orthorhombic LaYO3(110)/trigonal La2O3(0001) heterojunction by ML-r2SCAN+rVV10 with HSE06 band edges -> conduction-band offset (LaYO3 minus La2O3) 1.1 eV